Estimated by a model fitted to DFT

β-Ga2O3 (C2/m), Ti on Ga's site next to interstitial Li
functional: ML-HSE06 hybrid DFT
pair binding energy for neutral pair from neutral constituents (energy cost of separating the pair): 0.03 eV

alpha-Al$_2$O$_3$, $\mathrm{C_{O}}$–$\mathrm{O_{i}}$ center
functional: surrogate HSE06 hybrid DFT
pair binding energy for $\mathrm{C_{O}}^{3+}$ + $\mathrm{O_{i}}^{0}$ ⇌ ($\mathrm{C_{O}}$-$\mathrm{O_{i}}$)$^{3+}$ (energy cost of separating the pair): 3.62 eV

MgO (#225), $\mathrm{F_{O}}$–$\mathrm{v_{O}}$ center
functional: ML-predicted HSE06 hybrid DFT
pair binding energy for $\mathrm{F_{O}}^{+}$ + $\mathrm{v_{O}}^{0}$ + e⁻ ⇌ ($\mathrm{F_{O}}$-$\mathrm{v_{O}}$)$^{0}$ (energy cost of separating the pair): 0.16 eV

c-Si, $\mathrm{N_{Si}}$–$\mathrm{Cr_{i}}$ center
functional: ML-predicted HSE06 hybrid DFT
pair binding energy for neutral pair from neutral constituents (energy cost of separating the pair): 2.1 eV

InGaZnO4 (P2/m), Be on Zn's site next to Li on Zn's site, an ordered alloy
functional: ML-predicted HSE06 hybrid DFT
pair binding energy for $\mathrm{Be_{Zn}}^{0}$ + $\mathrm{Li_{Zn}}^{-}$ ⇌ ($\mathrm{Be_{Zn}}$-$\mathrm{Li_{Zn}}$)$^{-}$ (energy cost of separating the pair): 0.05 eV

Si2N2O (Cmc21), F on N's site next to Li on Si's site
functional: estimated HSE06 hybrid DFT
pair binding energy for E$_F$ at the VBM (energy cost of separating the pair): 1.53 eV

tetragonal O$_3$SrTi (#140), $\mathrm{v_{Ti}}$–$\mathrm{Cl_{i}}$ center
functional: surrogate HSE06 hybrid DFT
pair binding energy for neutral pair from neutral constituents (energy cost of separating the pair): -0.7 eV

wurtzite BeO (#186), $\mathrm{P_{Be}}$–$\mathrm{H_{i}}$ center
functional: surrogate HSE06 hybrid DFT
pair binding energy for $\mathrm{P_{Be}}^{-}$ + $\mathrm{H_{i}}^{-}$ ⇌ ($\mathrm{P_{Be}}$-$\mathrm{H_{i}}$)$^{2-}$ (energy cost of separating the pair): 0.99 eV

wurtzite OZn (#186), $\mathrm{Nb_{Zn}}$–$\mathrm{Sr_{Zn}}$ center
functional: ML-predicted HSE06 hybrid DFT
pair binding energy for $\mathrm{Nb_{Zn}}^{2+}$ + $\mathrm{Sr_{Zn}}^{0}$ ⇌ ($\mathrm{Nb_{Zn}}$-$\mathrm{Sr_{Zn}}$)$^{2+}$ (energy cost of separating the pair): 0.1 eV

C (#227), $\mathrm{Bi_{C}}$–$\mathrm{F_{C}}$ center
functional: estimated HSE06 hybrid DFT
pair binding energy for neutral pair from neutral constituents (energy cost of separating the pair): 6.45 eV

zinc-blende GaAs (F-43m), La on Ga's site next to Si on Ga's site
functional: surrogate HSE06 hybrid DFT
pair binding energy for neutral pair from neutral constituents (energy cost of separating the pair): 0.13 eV

monoclinic HfO$_2$ (#14), $\mathrm{P_{O}}$–$\mathrm{v_{Hf}}$ center
functional: estimated HSE06 hybrid DFT
pair binding energy for $\mathrm{P_{O}}^{3+}$ + $\mathrm{v_{Hf}}^{2-}$ ⇌ ($\mathrm{P_{O}}$-$\mathrm{v_{Hf}}$)$^{+}$ (energy cost of separating the pair): 7.21 eV

cubic O$_3$Y$_2$, $\mathrm{P_{Y}}$–$\mathrm{v_{Y}}$ center
functional: ML-estimated HSE06 hybrid DFT
pair binding energy for neutral pair from neutral constituents (energy cost of separating the pair): 5.56 eV

bixbyite In$_2$O$_3$ (#206), S substitutional on O adjacent to vanadium in an interstitial position
functional: ML-estimated HSE06 hybrid DFT
pair binding energy for $\mathrm{S_{O}}^{2+}$ + $\mathrm{vanadium_{i}}^{3+}$ ⇌ ($\mathrm{S_{O}}$-$\mathrm{vanadium_{i}}$)$^{5+}$ (energy cost of separating the pair): -1.3 eV

ceria (CeO2) (Fm-3m), Na on Ce's site next to Se on O's site
functional: ML-predicted HSE06 hybrid DFT
pair binding energy for $\mathrm{Na_{Ce}}^{3-}$ + $\mathrm{Se_{O}}^{0}$ ⇌ ($\mathrm{Na_{Ce}}$-$\mathrm{Se_{O}}$)$^{3-}$ (energy cost of separating the pair): 0.76 eV

4H-CSi (#186), $\mathrm{B_{Si}}$–$\mathrm{Co_{i}}$ center
functional: surrogate HSE06 hybrid DFT
pair binding energy for neutral pair from neutral constituents (energy cost of separating the pair): 3.66 eV

HfZrO4 (Pc), F on O's site next to interstitial F, an ordered alloy
functional: ML-HSE06 hybrid DFT
pair binding energy for $\mathrm{F_{O}}^{+}$ + $\mathrm{F_{i}}^{-}$ ⇌ ($\mathrm{F_{O}}$-$\mathrm{F_{i}}$)$^{0}$ (energy cost of separating the pair): 0.58 eV

m-O$_2$Zr, $\mathrm{C_{O}}$–$\mathrm{Cl_{i}}$ center
functional: ML-estimated HSE06 hybrid DFT
pair binding energy for neutral pair from neutral constituents (energy cost of separating the pair): 1.63 eV

diamond-cubic Ge, $\mathrm{In_{Ge}}$–$\mathrm{Cu_{i}}$ center
functional: ML-estimated HSE06 hybrid DFT
pair binding energy for $\mathrm{In_{Ge}}^{-}$ + $\mathrm{Cu_{i}}^{+}$ ⇌ ($\mathrm{In_{Ge}}$-$\mathrm{Cu_{i}}$)$^{0}$ (energy cost of separating the pair): 0.37 eV

2H-MoS$_2$ (#194), $\mathrm{Sc_{Mo}}$–$\mathrm{Te_{S}}$ center
functional: ML-HSE06 hybrid DFT
pair binding energy for neutral pair from neutral constituents (energy cost of separating the pair): 0.41 eV

α-quartz O$_2$Si (#154), F substitutional on O adjacent to vanadium in an interstitial position
functional: estimated HSE06 hybrid DFT
pair binding energy for E$_F$ at midgap (energy cost of separating the pair): 0.54 eV

rutile O$_2$Ti, $\mathrm{C_{Ti}}$–$\mathrm{In_{Ti}}$ center
functional: ML-predicted HSE06 hybrid DFT
pair binding energy for $\mathrm{C_{Ti}}^{0}$ + $\mathrm{In_{Ti}}^{-}$ ⇌ ($\mathrm{C_{Ti}}$-$\mathrm{In_{Ti}}$)$^{-}$ (energy cost of separating the pair): 0.29 eV

wurtzite GaN, $\mathrm{Ta_{Ga}}$–$\mathrm{Fe_{i}}$ center
functional: ML-estimated HSE06 hybrid DFT
pair binding energy for neutral pair from neutral constituents (energy cost of separating the pair): 0.65 eV

zircon-type HfO$_4$Si, $\mathrm{Ba_{Hf}}$–$\mathrm{Nb_{Hf}}$ center
functional: ML-estimated HSE06 hybrid DFT
pair binding energy for $\mathrm{Ba_{Hf}}^{2-}$ + $\mathrm{Nb_{Hf}}^{+}$ ⇌ ($\mathrm{Ba_{Hf}}$-$\mathrm{Nb_{Hf}}$)$^{-}$ (energy cost of separating the pair): 0.92 eV

β-N$_4$Si$_3$, $\mathrm{Sc_{Si}}$–$\mathrm{N_{i}}$ center
functional: surrogate HSE06 hybrid DFT
pair binding energy for neutral pair from neutral constituents (energy cost of separating the pair): 2.35 eV

A-type La$_2$O$_3$, $\mathrm{Zr_{La}}$–$\mathrm{Be_{i}}$ center
functional: surrogate HSE06 hybrid DFT
pair binding energy for $\mathrm{Zr_{La}}^{0}$ + $\mathrm{Be_{i}}^{0}$ ⇌ ($\mathrm{Zr_{La}}$-$\mathrm{Be_{i}}$)$^{0}$ (energy cost of separating the pair): 0.44 eV

cassiterite (O$_2$Sn), $\mathrm{C_{O}}$–$\mathrm{Nb_{Sn}}$ center
functional: ML-HSE06 hybrid DFT
pair binding energy for neutral pair from neutral constituents (energy cost of separating the pair): 1.38 eV

sphalerite TeZn, $\mathrm{As_{Te}}$–$\mathrm{Sn_{Zn}}$ center
functional: ML-estimated HSE06 hybrid DFT
pair binding energy for E$_F$ at midgap (energy cost of separating the pair): 0.77 eV

zinc-blende GaP (#216), $\mathrm{Be_{Ga}}$–$\mathrm{S_{P}}$ center
functional: ML-HSE06 hybrid DFT
pair binding energy for E$_F$ at midgap (energy cost of separating the pair): 0.63 eV

ZB InP, $\mathrm{Li_{In}}$–$\mathrm{O_{i}}$ center
functional: ML-estimated HSE06 hybrid DFT
pair binding energy for E$_F$ at the CBM (energy cost of separating the pair): 0.39 eV

zinc-blende GaSb, $\mathrm{Ag_{Ga}}$–$\mathrm{Zn_{Ga}}$ center
functional: ML-HSE06 hybrid DFT
pair binding energy for $\mathrm{Ag_{Ga}}^{-}$ + $\mathrm{Zn_{Ga}}^{-}$ ⇌ ($\mathrm{Ag_{Ga}}$-$\mathrm{Zn_{Ga}}$)$^{2-}$ (energy cost of separating the pair): -0.18 eV

Cu$_2$O (#224), $\mathrm{P_{Cu}}$–$\mathrm{Te_{O}}$ center
functional: ML-predicted HSE06 hybrid DFT
pair binding energy for $\mathrm{P_{Cu}}^{+}$ + $\mathrm{Te_{O}}^{0}$ ⇌ ($\mathrm{P_{Cu}}$-$\mathrm{Te_{O}}$)$^{+}$ (energy cost of separating the pair): 0.61 eV